Compound	Symmetry	Case	Method	Remark	Result
tetragonal Mg2WPd9	#123	(111)-oriented surface	ML-r2SCAN	-	specific surface energy 1.8 J/m²
Zn0.1875Cd0.125Mg0.6875Se/GaPSb (Sb content 87.5%) (substrate: InP(001))	-	-	ML-HSE06 + SOC	this method failed a lab check	valence band offset Ev(Zn0.1875Cd0.125Mg0.6875Se) − Ev(GaP0.125Sb0.875) -2.2 eV
amorphous Y0.72Nb0.22Ti0.06Ox	-	-	ML-r2SCAN	a learned potential made the glass	static dielectric constant 21
amorphous Al0.61Ca0.25Nb0.14Ox	-	-	ML-r2SCAN+rVV10	a learned potential made the glass	formation energy -3.2 eV/atom
monoclinic Al2Te5	#12	point defect P_Te	ML-r2SCAN+rVV10 with HSE06 band edges	further charges may be stable	acceptor ionization energy (0/-) 0.3 eV
tetragonal InK2I3	#139	-	ML-r2SCAN+rVV10	-	estimated Eg 2.4 eV
amorphous Al65Co35 oxide	-	-	ML-r2SCAN	a learned potential made the glass	static dielectric constant 10
monoclinic TiGe5O12	#5	-	ML-r2SCAN	-	total (electronic + ionic) dielectric constant 8